Formula	Space group	Functional	Crystallographic density D$_x$ [g/cc]
Cu1 Se2 Te2 Y2	P6$_3$/mmc	ML-DFT-r2SCAN	5.45
VMo2C2	P-3	ML-DFT-r2SCAN	7.97
Ca5Sn2	Ibam	ML-DFT-r2SCAN	3.20
B4 La1 Ni16 Sc1	Pmmn	ML-DFT-r2SCAN	8.09
Ga2 O5 Pb1	P2$_1$/c	ML-DFT-HSE06	7.48
Ca4 Se5 V1	I4/mmm	ML-r²SCAN+U	4.11
Ba1 Cu2 S5 Zn1	P2	ML-r²SCAN+rVV10	4.31
I2 O6 Zn1	P3	ML-r²SCAN+rVV10	5.39
Cu1 Pt1 Y4	Cmc2$_1$	ML-DFT-r2SCAN	6.51
Al1 Cs1 Pt1	F-43m	ML-r²SCAN+rVV10	6.57
Ba3 Bi2 Mg4 Sr9	Fmmm	ML-DFT-r2SCAN	3.61
ordered Ge$_{0.25}$Si$_{0.75}$C	P-4m2	ML-DFT-r2SCAN	3.99
HoTiMn3CoSi	I4	ML-DFT-r2SCAN	7.11
Ca1 Ga5 Sr6	Cmmm	ML-DFT-r2SCAN	3.94
C4 Nb1 Ti2 W1	Pmmn	ML-DFT-PBEsol	8.54
Hf1 N4 Nb1 Sc2	P2/m	ML-DFT-r2SCAN	7.70